{"formula": "a-AlInON (42.2 at.% Al, 5.2 at.% In, 15.8 at.% O and 36.8 at.% N)", "xc": "ML-r2SCAN with HSE06's shift", "remark": "a learned potential made the glass; this method failed a lab check", "predicted optical band gap E_g from the Tauc plot [eV]": 3.39}
{"formula": "amorphous aluminum hafnium tantalum oxide (Al0.46Hf0.33Ta0.21O1.875)", "xc": "ML-r2SCAN with HSE06's shift", "remark": "a learned potential made the glass; this method failed a lab check", "predicted optical band gap E_g from the Tauc plot [eV]": 5.03}
{"formula": "a-Se-Sb-Ge (33 at.% Sb and 4 at.% Ge, balance Se)", "xc": "ML-r2SCAN with HSE06's shift", "remark": "a learned potential made the glass; this method failed a lab check", "predicted optical band gap E_g from the Tauc plot [eV]": 1.43}
{"formula": "a-YSiZrHfON (16.4 at.% Y, 9.3 at.% Si, 6 at.% Zr, 5.6 at.% Hf, 55.2 at.% O and 7.5 at.% N)", "xc": "ML-r2SCAN with HSE06's shift", "remark": "a learned potential made the glass; this method failed a lab check", "predicted optical band gap E_g from the Tauc plot [eV]": 4.46}
{"formula": "amorphous As15Ge10Sb10Te65", "xc": "ML-r2SCAN with HSE06's shift", "remark": "a learned potential made the glass; this method failed a lab check", "predicted optical band gap E_g from the Tauc plot [eV]": 0.62}
{"formula": "a-Si-Ca-Ta-Ba-O (cation ratio Si:Ca:Ta:Ba = 84:10:4:2)", "xc": "ML-r2SCAN with HSE06's shift", "remark": "a learned potential made the glass; this method failed a lab check", "predicted optical band gap E_g from the Tauc plot [eV]": 6.15}
{"formula": "a-AlBaON (39.3 at.% Al, 8.1 at.% Ba, 23.7 at.% O and 28.9 at.% N)", "xc": "ML-r2SCAN with HSE06's shift", "remark": "a learned potential made the glass; this method failed a lab check", "predicted optical band gap E_g from the Tauc plot [eV]": 3.75}
{"formula": "amorphous Au37Y27Zr23Si13 oxide", "xc": "ML-r2SCAN with HSE06's shift", "remark": "a learned potential made the glass; this method failed a lab check", "predicted optical band gap E_g from the Tauc plot [eV]": 3.77}
{"formula": "amorphous Ta83Sr17 oxide", "xc": "ML-r2SCAN with HSE06's shift", "remark": "a learned potential made the glass; this method failed a lab check", "predicted optical band gap E_g from the Tauc plot [eV]": 4.72}
{"formula": "amorphous P18Se47Te35", "xc": "ML-r2SCAN with HSE06's shift", "remark": "a learned potential made the glass; this method failed a lab check", "predicted optical band gap E_g from the Tauc plot [eV]": 0.91}
{"formula": "amorphous Al41Si40Y19 oxynitride with 15% N", "xc": "ML-r2SCAN with HSE06's shift", "remark": "a learned potential made the glass; this method failed a lab check", "predicted optical band gap E_g from the Tauc plot [eV]": 5.40}
{"formula": "amorphous Ti-doped SiO2 (14 cation % Ti)", "xc": "ML-r2SCAN with HSE06's shift", "remark": "a learned potential made the glass; this method failed a lab check", "predicted optical band gap E_g from the Tauc plot [eV]": 5.12}
{"formula": "a-Se-Sb-Ge (30 at.% Sb and 14 at.% Ge, balance Se)", "xc": "ML-r2SCAN with HSE06's shift", "remark": "a learned potential made the glass; this method failed a lab check", "predicted optical band gap E_g from the Tauc plot [eV]": 1.18}
{"formula": "a-Se-Sb-S (14 at.% Sb and 10 at.% S, balance Se)", "xc": "ML-r2SCAN with HSE06's shift", "remark": "a learned potential made the glass; this method failed a lab check", "predicted optical band gap E_g from the Tauc plot [eV]": 1.32}
{"formula": "amorphous Sr62B26Hf12 oxide", "xc": "ML-r2SCAN with HSE06's shift", "remark": "a learned potential made the glass; this method failed a lab check", "predicted optical band gap E_g from the Tauc plot [eV]": 5.08}
{"formula": "a-Se-Si-Te (9 at.% Si and 9 at.% Te, balance Se)", "xc": "ML-r2SCAN with HSE06's shift", "remark": "a learned potential made the glass; this method failed a lab check", "predicted optical band gap E_g from the Tauc plot [eV]": 1.31}